This document contains no calculations or measurements, only machine-learned estimates of what each named method would give. Some random noise has been added.

Evaluating the segregation energy (minimum dopant energy over interface sites minus its energy within the semiconductor) for substitutional carbon at an interface site in the TaAl₃/Si(001) stack (remark: an idealized interface) with ML-estimated r2SCAN gives 0.1 eV.
If you need the binding energy (positive if they attract) (between neutral defects) for a defect pair of a Sc dopant on a Ge site and a Zr dopant on a Si site (Sc(Ge)–Zr(Si)) in zinc-blende Si0.5Ge0.5 (F-43m, ordered alloy structure), ML-estimated HSE06 gives 2.2 eV.
The entry for Ru(0001) on Ta₂C(011̄2) with hydrogen impurities at 9.9e14 cm⁻² trapped beneath the film (remark: this method has passed no lab check, and failed one on pairs that react) records the ML-estimated r²SCAN+rVV10 work of adhesion (energy per area to part the interface into relaxed surfaces, leaving the impurity where the energy is lower) as about 3.5 J/m2.
For a vacancy whose nearest neighbours include two Al and two S in Ge (remark: all defects neutral), the ML-estimated HSE06 overall binding energy is about 5.2 eV.
The complex binding energy (> 0 is attractive) for neutral defects for Re on N's site next to interstitial N in Si2N2O (Cmc21), according to ML-estimated HSE06, is 4.4 eV.
The relaxed interfacial work of separation for YAlO₃(100) covered first with boron at 3.9 atoms per nm² and then with Ta(110) (remark: this method failed a lab check: a work of adhesion's change between two substrates), according to ML-estimated r²SCAN+rVV10, is 2.1 J/m2.
The ML-estimated HSE06 data give the trapping energy (energy released when the neutral cluster binds one more neutral interstitial) for diamond-cubic Ge (Fd-3m) containing the tantalum interstitial attached to a vacant site bordered by three B in substitutional positions as 5.1 eV.
